Mg8Au6Zn (R-3) / ML-r2SCAN / free-carrier plasma frequency: 5.46 eV
AlLaS3 (P2_1/c) / ML-r2SCAN / effective mass of a hole (m*_h): 1.42 m_0
amorphous B0.6Sc0.4Te1.5/GaN interface / ML-r2SCAN with hybrid band edges (remark: a learned potential made the glass; this method failed a lab check) / electron injection barrier: 1.19 eV
amorphous Zr41Si20Al21Ti18 oxide / ML-r2SCAN (remark: a learned potential made the glass) / DC dielectric constant: 15.0
Sn (I4_1/amd), isolated Ir impurity / ML-r2SCAN / solution energy referenced to the solute's elemental chemical potential: 0.24 eV
film of TaRh3 on CdTe (001) / ML-r2SCAN / interfacial energy: 1.09 J/m²
In0.8125Ga0.1875As/In0.8125Al0.1875As0.6875P0.3125 on InAs(110) / ML-HSE06 + SOC (remark: this method failed a lab check) / VBO (In0.8125Ga0.1875As − In0.8125Al0.1875As0.6875P0.3125): 0.16 eV
solid solution of hafnium in gold at a temperature of 400 K / ML-r2SCAN / free energy of grain boundary segregation: -0.20 eV
KGdCuO3 (P21/m) / ML-r2SCAN+U / effective mass of a hole (m*_h): 3.20 m_0
melt-quenched amorphous La0.61Sr0.29Sc0.1O1.355 / ML-r2SCAN (remark: a learned potential made the glass) / DC dielectric constant: 21.7
GaAs0.0625Sb0.9375/In0.25Al0.75As0.875Sb0.125 heterojunction, pseudomorphic on InAs(001) / ML-HSE06 + SOC (remark: this method failed a lab check) / VBO (GaAs0.0625Sb0.9375 − In0.25Al0.75As0.875Sb0.125): 0.63 eV
Ba2Cu3O5 (Cmmm) / ML-HSE06 / ε_inf: 5.02
Lu2O5Sr2 (P2_1/m), (10-1) facet / ML-r2SCAN / surface formation energy: 0.90 J/m²
Er3F23Ge3Tb2Te2 (Pmn2_1) / ML-HSE06 (remark: 4f levels left out) / estimated band gap: 3.06 eV
B4C (Cm), nitrogen dopant on a carbon site (N_C), under the most favorable growth conditions for the defect / ML-r2SCAN with HSE06 band edges (remark: further charges may be stable) / formation energy with the Fermi level at midgap: 2.05 eV
melt-quenched amorphous Nb0.62Zr0.27Si0.11O2.31 / ML-r2SCAN (remark: a learned potential made the glass) / DC dielectric constant: 19.5